Surrogate-model predictions

| formula | symmetry | system | functional | binding energy Eb for Fermi energy at mid-gap (isolated defects minus complex) [eV] |
|---|---|---|---|---|
| monoclinic HfO2 | P21/c | Al on Hf's site next to interstitial Mn | surrogate HSE | 1.55 |